Output of a DFT surrogate

HfZr3Mn4Se12 (R3c) was studied in ML-DFT-HSE06, where its estimated band-gap energy equals 1.19 eV.
C14H9Cl2NO (Pnma, No. 62) was studied in ML-DFT-HSE06, where its estimated band-gap energy equals 3.52 eV.
CaO12Sn3Ti4 (P-1, No. 2) was studied in ML-DFT-HSE06, where its estimated band-gap energy equals 2.34 eV.
Within ML-DFT-HSE06, CrSi28C3 (I-43m) is found to have an estimated band-gap energy of 0.16 eV.